Surrogate-model predictions

compound & functional & remark & work of separation [J/m²] \\
\hline
tetragonal W$_{2}$B (001) deposited on hexagonal YCu$_{5}$ (10$\bar{1}$0) & estimated r2SCAN+rVV10 & - & 3.9 \\
Fd-3m ZrMo2(100) on P63/mmc NiSb(10-11) & estimated r2SCAN+rVV10 & - & 3.7 \\
tetragonal SrO$_{2}$ (001) deposited on trigonal CaMg$_{2}$N$_{2}$ (10$\bar{1}$1) & estimated r2SCAN+rVV10 & - & 0.9 \\
P21/m ZrTe3(001) on Pnma NiGe(101) & estimated r2SCAN+rVV10 & - & 1.2 \\
Y$_{2}$SiO$_{5}$ (001) (X2 oxyorthosilicate structure)–Ag (111) interface & estimated r2SCAN+rVV10 & this method failed a lab check: a work of adhesion's change between two substrates & 0.7 \\
Pm-3m TiIr3(111) on Fm-3m K2Se(111) & estimated r2SCAN+rVV10 & this method failed a lab check: work of separation & 0.8 \\
rhombohedral Sb (0001) deposited on cubic Ni (111) & estimated r2SCAN+rVV10 & - & 1.9 \\
tetragonal Y$_{2}$BiO$_{2}$ (001) deposited on cubic InSb (110) & estimated r2SCAN+rVV10 & this method failed a lab check: work of separation & 1.9 \\